Calculated results with some random noise added

monoclinic ZrO2 [P21/c], Ca on Zr's site next to Hf on Zr's site by approximate HSE06 => association energy for Ca_Zr(-2) + Hf_Zr(0) → Ca_Zr–Hf_Zr(-2) -0.08 eV
monoclinic HfO2 [P21/c], Ti on Hf's site next to interstitial O by approximate HSE06 => binding energy (attraction positive) for Ti_Hf(-2) + O_i(-2) → Ti_Hf–O_i(-4) -0.07 eV
wurtzite GaN, first-neighbour pair formed by substitutional Mg on the Ga site and one B atom in place of a host Ga atom by approximate HSE06 => binding energy of the neutral pair 0.84 eV
β-Ga2O3 [C2/m], nearest-neighbor pair of a Zn atom occupying a Ga site and C at an O site by approximate HSE06 => binding energy (positive if they attract) (C_O(+4) + Zn_Ga(-1) → C_O–Zn_Ga(+3)) 2.13 eV
zinc-blende ZnTe, Al_Zn substitution paired with P substituting for Te by approximate HSE06 => binding energy (positive if they attract) (Al_Zn(+1) + P_Te(-1) → Al_Zn–P_Te(0)) 0.75 eV
InGaZnO4 [P2/m], complex of an Al_Zn substitution and tin replacing a gallium atom, an ordered alloy by approximate HSE06 => binding energy (positive if they attract) (Al_Zn(+1) + Sn_Ga(+1) → Al_Zn–Sn_Ga(+2)) -0.51 eV
alpha-Al2O3 [R-3c], 1NN complex of substitutional La on the Al site with C at a site normally held by Al by approximate HSE06 => complex binding energy, C_Al(+1) + La_Al(+1) → C_Al–La_Al(+2) 0.65 eV
cubic Y2O3 [Ia-3], first-neighbour pair formed by interstitial O and a single O interstitial by approximate HSE06 (remark: O_i–O_i(-4) is lower with its parts further apart) => binding energy (attraction positive) for O_i(-2) + O_i(-2) → O_i–O_i(-4) -1.09 eV
h-BN [P63/mmc], nearest-neighbour pair of the V_B defect and substitutional Be on the B site by approximate HSE06 (remark: Be_B–v_B can rearrange into a lower defect; v_B can rearrange into a lower defect) => complex binding energy for total charge -2 -0.42 eV
CuAu-I ordered InGaAs2 [P-4m2], Te on As's site next to interstitial H, an ordered alloy by approximate HSE06 (remark: the host may rearrange around Te_As–H_i(0)) => complex binding energy, Te_As(+1) + H_i(+1) + 2 e⁻ → Te_As–H_i(0) 0.06 eV
zinc-blende CdTe, complex of silver on the cadmium site and a vacant cadmium site by approximate HSE06 (remark: Ag_Cd–v_Cd can rearrange into a lower defect) => binding energy associated with Ag_Cd(-1) + v_Cd(-1) → Ag_Cd–v_Cd(-2) 0.08 eV
germanium, Al on Ge's site next to C on Ge's site by approximate HSE06 => binding energy evaluated at the conduction band's bottom 0.75 eV
zinc-blende InP [F-43m], N_P-H_i pair by approximate HSE06 => binding energy of the +1 complex 1.18 eV
zinc-blende GaP [F-43m], Mg on Ga's site next to a vacancy of P by approximate HSE06 (remark: v_P can rearrange into a lower defect) => binding energy with pair and constituents neutral 2.6 eV
wurtzite ZnO, one Al atom in place of a host Zn atom with H at an interstitial site as its nearest neighbour by approximate HSE06 => Fermi-level-dependent binding energy at mid-gap -0.41 eV
2H-MoS2 [P63/mmc], single H interstitial and the Ti-on-Mo substitution side by side by approximate HSE06 => binding energy (positive if they attract) (Fermi level at the conduction band's bottom) 0.04 eV
silicon, nearest-neighbor pair of In in place of one Si atom and Bi substituting for Si by approximate HSE06 => reaction energy gain for Bi_Si(+1) + In_Si(-1) → Bi_Si–In_Si(0) 0.73 eV
zinc-blende GaAs [F-43m], As_Ga-As_Ga complex by approximate HSE06 => binding energy (positive if they attract) (As_Ga(+1) + As_Ga(+1) → As_Ga–As_Ga(+2)) -0.29 eV
HfZrO4 [Pc], single Si atom replacing Hf next to Ga substituting for Hf, an ordered alloy by approximate HSE06 => binding energy of the -1 complex 0.37 eV
zinc-blende ZnSe, substitutional Cl on the Se sublattice paired with the Se vacancy by approximate HSE06 (remark: the host may rearrange around Cl_Se–v_Se(-1)) => binding energy (positive if they attract) (Cl_Se(+1) + v_Se(0) + 2 e⁻ → Cl_Se–v_Se(-1)) 1.11 eV
wurtzite AlN, complex of a B_Al substitution and a V_N vacancy by approximate HSE06 (remark: B_Al–v_N can rearrange into a lower defect) => complex binding energy, B_Al(0) + v_N(+3) → B_Al–v_N(+3) 2.2 eV
diamond (C), B_C substitutional defect and the Ge_C substitutional defect side by side by approximate HSE06 => Fermi-level-dependent binding energy at mid-gap -0.93 eV
4H-SiC, arsenic on the silicon site paired with an oxygen interstitial by approximate HSE06 => binding energy at E_F = the conduction band's bottom 0.99 eV
rock-salt MgO, interstitial H beside F replacing an O atom by approximate HSE06 => reaction energy gain for F_O(+1) + H_i(-1) → F_O–H_i(0) 1.17 eV
zinc-blende AlAs, nearest-neighbor pair of interstitial H and Si in place of one Al atom by approximate HSE06 => binding energy in the neutral charge state 2.22 eV
rhombohedral LaAlO3, Ca on the La sublattice in the first coordination shell of the Mg-on-Al substitution by approximate HSE06 => pair binding energy (Ca_La(0) + Mg_Al(0) → Ca_La–Mg_Al(0)) 0.18 eV
cubic CaF2, first-neighbour pair formed by La on the Ca sublattice and a vacancy on the F sublattice by approximate HSE06 (remark: La_Ca–v_F(+2) is lower with its parts further apart) => binding energy of the +2 complex -0.85 eV
β-Si3N4, C at a site normally held by N paired with the O_i defect at nearest-neighbour distance by approximate HSE06 => binding energy (positive if they attract) (between neutral defects) 2.16 eV
rutile SnO2 [P42/mnm], Zn on Sn's site next to Zn on Sn's site by approximate HSE06 (remark: the host may rearrange around Zn_Sn–Zn_Sn(-1)) => binding energy (positive if they attract) (Zn_Sn(-1) + Zn_Sn(0) → Zn_Sn–Zn_Sn(-1)) 1.93 eV
hexagonal La2O3, H interstitial with N substituting for O as its nearest neighbour by approximate HSE06 (remark: N_O–H_i(+5) may not be converged; N_O(+4) may not be converged) => binding energy of the pair in charge state +5 -0.62 eV
zircon-type ZrSiO4, nearest-neighbour configuration of a vacancy on the O sublattice and a vacancy left by a missing O atom by approximate HSE06 => binding energy of the +4 complex 0.74 eV
orthorhombic Si2N2O, N on O's site next to O on N's site by approximate HSE06 => binding energy (positive if they attract) (N_O(0) + O_N(+1) → N_O–O_N(+1)) -0.11 eV